Machine-learning estimates, not calculations

N at a site normally held by O as a nearest neighbour of a single Nb atom replacing Ga in monoclinic Ga2O3 was studied in ML-estimated HSE06, where its binding energy at E_F = the conduction band's bottom equals 0.06 eV.
Within ML-estimated HSE06, P on Zr's site next to interstitial O in monoclinic ZrO2 is found to have a neutral-state association energy of 2.28 eV.
W on the Hf sublattice paired with one Li atom in place of a host Zr atom at nearest-neighbour distance in HfZrO4 (Pc) (an ordered alloy) was studied in ML-predicted HSE06 (remark: shallow levels aren't counted), where its -3/-4 ionization level above the VBM equals 5.15 eV.
Within surrogate HSE06, the Ag_La-Be_La pair in rhombohedral LaAlO3 is found to have a binding energy for Ag_La(-1) + Be_La(0) → Ag_La–Be_La(-1) of 0.73 eV.
Within surrogate HSE06, a Cu atom occupying a Ga site beside As on the N site in wurtzite GaN (P63mc) (remark: shallow levels aren't counted) is found to have a thermodynamic -1/-2 level above the valence band of 2.27 eV.
C substituting for O paired with one O atom in an interstitial position at nearest-neighbour distance in α-quartz SiO2 (P3221) was studied in ML-predicted HSE06 (remark: shallow levels aren't counted), where its thermodynamic charge transition level (+1/0) from the valence band equals 2.73 eV.
A vacancy left by a missing O atom next to La on the In sublattice in c-In2O3 was studied in ML-predicted HSE06, where its binding energy (attraction positive) for La_In(0) + v_O(+2) → La_In–v_O(+2) equals 0.1 eV.
Within ML-predicted HSE06, substitutional Se on the F sublattice diffusing with a F vacancy in the 0 charge state in YF3 (Pnma) (orthorhombic) is found to have a long-range migration barrier of 1.44 eV.
Hf on In's site next to a vacancy of As in CuAu-type InGaAs2 (an ordered alloy) was studied in ML-HSE06, where its binding energy (positive if they attract) (Hf_In(+1) + v_As(+1) → Hf_In–v_As(+2)) equals -0.35 eV.
Within ML-predicted HSE06, one Cr atom in place of a host Si atom immediately neighbouring a single Cl atom replacing C in 4H-SiC (P63mc) (remark: shallow levels aren't counted) is found to have a transition level below conduction band (+1/0) of 0.71 eV.
The B_Hf-Hf_O complex in polar orthorhombic HfO2 was studied in ML-estimated HSE06 (remark: shallow levels aren't counted), where its +3/+1 ionization level above the VBM equals 3.53 eV.
Scandium on the boron site beside manganese on the boron site in zinc-blende BAs was studied in surrogate HSE06, where its energy gain upon Mn_B(0) + Sc_B(0) → Mn_B–Sc_B(0) equals 0.08 eV.
C replacing an O atom paired with Ge at a Hf site in HfSiO4 (I41/amd) was studied in ML-HSE06, where its reaction energy gain for C_O(0) + Ge_Hf(0) → C_O–Ge_Hf(0) equals 1.54 eV.
Al on Zn's site next to interstitial Cr in zinc-blende ZnTe was studied in surrogate HSE06, where its binding energy (positive if they attract) (Al_Zn(+1) + Cr_i(+1) → Al_Zn–Cr_i(+2)) equals -0.23 eV.
Within ML-HSE06, C on As's site next to Nb on Ga's site in zinc-blende GaAs (F-43m) (remark: shallow levels aren't counted) is found to have a E_C − ε(+1/0) of 0.65 eV.
Within ML-estimated HSE06, Ge on Al's site next to interstitial Co in α-Al2O3 is found to have a binding energy of the complex formed via Ge_Al(-1) + Co_i(-1) → Ge_Al–Co_i(-2) of 1.4 eV.